A fitted model's guesses for known or invented materials (not calculations).

| crystal | space group | theory | result |
|---|---|---|---|
| NaLaHf2S6 | C2/m | ML-r2SCAN | r2SCAN-calculated ε_inf 5.7 |
| CaMgTe₂ | P3m1, #156 | ML-r2SCAN | r2SCAN-calculated ε_inf 5.2 |
| C₃₄H₂₆O₄ | P1̄, #2 | ML-HSE06 | high-frequency dielectric constant 3.2 |
| Na₂CaCdF₆ | I4/m, #87 | ML-r2SCAN | r2SCAN-calculated ε_inf 2.0 |
| ZnTeO₄ | C2/c, #15 | ML-r2SCAN | r2SCAN-calculated ε_inf 3.7 |
| lanthanum niobate | Cmc2₁, #36 | ML-r2SCAN | high-frequency dielectric constant 5.0 |
| BaAu₂SiSe₄ | C222₁, #20 | ML-r2SCAN | high-frequency dielectric constant 7.0 |
| RaRuO₅ | P1̄, #2 | ML-HSE06 | high-frequency dielectric constant 4.3 |
| BaAg2SiSe2S2 | C2 | ML-r²SCAN and r²SCAN+rVV10 | high-frequency dielectric constant 6.1 |
| Gd₂SCl₄ | C2/c, #15 | ML-r2SCAN | r2SCAN-calculated ε_inf 4.3 |
| RbPdF₅ | Imma, #74 | ML-HSE06 | high-frequency dielectric constant 2.6 |
| GeTiO₄ | P3₁21, #152 | ML-r2SCAN | high-frequency dielectric constant 3.0 |